Surrogate-model predictions for real and hypothetical materials (not calculations).

Calculations on Ca7Sb2F20 [P-1] with ML-r²SCAN+rVV10 yield a modulus of rigidity of 35.3 GPa.

With ML-DFT (r2SCAN), we obtain for K5Sr2CoTe2P2O11 [C2/c] (remark: without LO-TO splitting) a highest Γ-point phonon frequency of 1068 cm-1.